Output of a DFT surrogate

With ML-r2SCAN+rVV10 with HSE06 band edges, we obtain for tetragonal CuInTe₂(110) covered by cubic Al(100), fit 2 (remark: this method failed a lab check) an electron barrier height of 0.25 eV. With ML-r2SCAN+rVV10 with HSE06 band edges, we obtain for orthorhombic Cu₃AsS₄(010) covered by cubic Au(100) (remark: this method failed a lab check) an electron barrier height of 0.37 eV.